Output of a DFT surrogate for materials that may not exist.

crystal	space group	method	effective mass of holes in the c direction [m_e]
rhombohedral Na3Li3CdBr8	#166	ML-r2SCAN+rVV10	3.4
tetragonal YOSe	#139	ML-r2SCAN	1.79